At the ML-DFT (r2SCAN) level, Ruddlesden-Popper Zr2Ba3S7(100) (space group I4/mmm) shows a surface energy σ of 0.54 J/m².
According to ML-DFT (r2SCAN), AgCu2Y3(100) (space group P4/mmm) has a surface energy σ of 1.39 J/m².
At the ML-r2SCAN+U level, the (301) surface of Ca3Ti8MnIr2O22 (space group C2/c) shows a surface energy σ of 1.15 J/m².
At the ML-DFT (r2SCAN) level, GaHf5Y5(001) (space group Cmcm) shows a surface energy σ of 1.26 J/m².
According to ML-DFT (r2SCAN), CuO(010) (space group Cmcm) has a surface energy σ of 0.76 J/m².
According to ML-r2SCAN+rVV10, V6Y6C5S3(141) (space group Imma) has a surface energy σ of 1.75 J/m².
According to ML-DFT (r2SCAN), Ir8Ca4P7(102) (space group P2_1/m) has a surface energy σ of 1.23 J/m².
At the ML-r2SCAN+rVV10 level, SnInLaSbTe2(01-12) (space group R-3m) shows a surface energy σ of 0.50 J/m².